formula  functional  remark  result
BiAlO3/NaTa0.5Sb0.5O3 on LaAl0.5Ga0.5O3(001)  an ML model of a dielectric-dependent hybrid + spin-orbit coupling  this method failed a lab check  band offset VBM(BiAlO₃) − VBM(NaTa₀.₅Sb₀.₅O₃) 1.5 eV
NaSbO₃–BaTi₀.₇₅Ge₀.₂₅O₃ heterointerface, pseudomorphic on NaNbO₃(001)  an ML model of a dielectric-dependent hybrid + spin-orbit coupling  this method failed a lab check  band offset VBM(NaSbO₃) − VBM(BaTi₀.₇₅Ge₀.₂₅O₃) -1.1 eV
LaInO3/CaZrO3 on BaZr0.75Sn0.25O3(001)  an ML model of a dielectric-dependent hybrid + spin-orbit coupling  this method failed a lab check  band offset VBM(LaInO₃) − VBM(CaZrO₃) 0.5 eV
Na₀.₅Ag₀.₅TaO₃–LaAl₀.₅Sc₀.₅O₃ heterointerface, pseudomorphic on PbSnO₃(001)  an ML model of a dielectric-dependent hybrid + spin-orbit coupling  this method failed a lab check  band offset VBM(Na₀.₅Ag₀.₅TaO₃) − VBM(LaAl₀.₅Sc₀.₅O₃) 0.5 eV
PbHf₀.₇₅Sn₀.₂₅O₃–PbSnO₃ heterointerface, pseudomorphic on LaScO₃(001)  an ML model of a dielectric-dependent hybrid + spin-orbit coupling  this method failed a lab check  band offset VBM(PbHf₀.₇₅Sn₀.₂₅O₃) − VBM(PbSnO₃) 0.2 eV
KTa₀.₇₅Sb₀.₂₅O₃–SrSnO₃ heterointerface, pseudomorphic on K₀.₅Ag₀.₅TaO₃(001)  an ML model of a dielectric-dependent hybrid + spin-orbit coupling  this method failed a lab check  band offset VBM(KTa₀.₇₅Sb₀.₂₅O₃) − VBM(SrSnO₃) 0.2 eV
β-AlGaO₃–β-AlIn₀.₅Ga₀.₅O₃ heterointerface, pseudomorphic on β-Al₀.₂₅Ga₁.₇₅O₃(001)  an ML model of a dielectric-dependent hybrid + spin-orbit coupling  this method failed a lab check  band offset VBM(β-AlGaO₃) − VBM(β-AlIn₀.₅Ga₀.₅O₃) -0.2 eV
KTaO3/LaIn0.25Lu0.75O3 on Ba0.5Pb0.5Zr0.5Ge0.5O3(001)  an ML model of a dielectric-dependent hybrid + spin-orbit coupling  this method failed a lab check  band offset VBM(KTaO₃) − VBM(LaIn₀.₂₅Lu₀.₇₅O₃) -0.3 eV
BaTiO3/LaScO3 on BiLuO3(001)  an ML model of a dielectric-dependent hybrid + spin-orbit coupling  this method failed a lab check  band offset VBM(BaTiO₃) − VBM(LaScO₃) 0.4 eV
Ba₀.₅Pb₀.₅SnO₃–SrSnO₃ heterointerface, pseudomorphic on KTaO₃(001)  an ML model of a dielectric-dependent hybrid + spin-orbit coupling  this method failed a lab check  band offset VBM(Ba₀.₅Pb₀.₅SnO₃) − VBM(SrSnO₃) 0.8 eV
K₀.₅Na₀.₅NbO₃–Ba₀.₅Pb₀.₅SnO₃ heterointerface, pseudomorphic on Ba₀.₅Pb₀.₅SnO₃(001)  an ML model of a dielectric-dependent hybrid + spin-orbit coupling  this method failed a lab check  band offset VBM(K₀.₅Na₀.₅NbO₃) − VBM(Ba₀.₅Pb₀.₅SnO₃) 0.3 eV
β-AlGaO3/β-Al1.5In0.5O3 on β-Al1.5Ga0.5O3(010)  an ML model of a dielectric-dependent hybrid + spin-orbit coupling  this method failed a lab check  band offset VBM(β-AlGaO₃) − VBM(β-Al₁.₅In₀.₅O₃) 0.2 eV